Estimated by a model fitted to DFT

Task: estimate the surrogate r2SCAN+rVV10 result for P4/nmm HfSiS(001) on Pnma TiSi(210).
Answer: W_sep 1.04 J/m²

Q: What does surrogate r2SCAN+rVV10 give for P6/mmm TiB2(10-12) on P63/mmc Ti2AlN(0001)?
A: The W_sep is 4.5 J/m².

Q: What does surrogate r2SCAN+rVV10 give for tetragonal FeF₂ (001) on cubic GaN (100)?
A: The W_sep is 3.21 J/m².

Task: estimate the surrogate r2SCAN+rVV10 result for P63/mmc Er(10-11) on P-3m1 MgCl2(0001) (remark: this method failed a lab check: work of separation).
Answer: W_sep 0.39 J/m²

Q: What does surrogate r2SCAN+rVV10 give for hexagonal TiB₂ (10-12) on hexagonal MnSb (10-10)?
A: The W_sep is 2.32 J/m².

Q: What does surrogate r2SCAN+rVV10 give for monoclinic CuAl (11-2) on cubic CaSe (100) (remark: this method failed a lab check: work of separation)?
A: The W_sep is 0.78 J/m².

Task: estimate the surrogate r2SCAN+rVV10 result for monoclinic Nb₆C₅ (11-1) on hexagonal Ru (0001).
Answer: W_sep 4.04 J/m²

Task: estimate the surrogate r2SCAN+rVV10 result for hexagonal TaB₂ (0001) on cubic NaF (100) (remark: this method failed a lab check: work of separation).
Answer: W_sep 0.39 J/m²

Q: What does surrogate r2SCAN+rVV10 give for t-ZrO₂ (100) on monoclinic HfS₃ (001)?
A: The W_sep is 0.62 J/m².

Task: estimate the surrogate r2SCAN+rVV10 result for tetragonal CoSn₂ (101) on tetragonal YSi₂ (001).
Answer: W_sep 1.68 J/m²

Q: What does surrogate r2SCAN+rVV10 give for C11b TaNi₂ (110) on tetragonal Pr₂O₂Te (103) (remark: this method failed a lab check: work of separation)?
A: The W_sep is 1.82 J/m².

Q: What does surrogate r2SCAN+rVV10 give for tetragonal CuAu (001) on orthorhombic ScSi (001)?
A: The W_sep is 3.06 J/m².

Task: estimate the surrogate r2SCAN+rVV10 result for I4/mmm Pa(110) on Fd-3m Ge(111) (remark: this method failed a lab check: work of separation).
Answer: W_sep 2.56 J/m²

Task: estimate the surrogate r2SCAN+rVV10 result for face-centered cubic Al (110) on cubic Ba₂MgWO₆ (110) (remark: this method failed a lab check: work of separation).
Answer: W_sep 1.64 J/m²

Q: What does surrogate r2SCAN+rVV10 give for orthorhombic Bi₂SiO₅ (110) on α-SeO₂ (100)?
A: The W_sep is 0.43 J/m².

Task: estimate the surrogate r2SCAN+rVV10 result for Pnma SnS(100) on R-3m RbLaO2(0001).
Answer: W_sep 0.22 J/m²